Estimates from a network trained on simulations for known or invented materials.

Formula & Symmetry & System & Functional & Result \\
\hline
Rh$_2$Sb (100) & P4/nmm, #129 & - & ML-r²SCAN & surface energy γ 1.39 J m⁻² \\
Rb4Ca2VFeO11 & P21 & neutral O vacancy, O-rich & ML-r²SCAN & formation enthalpy 0.23 eV \\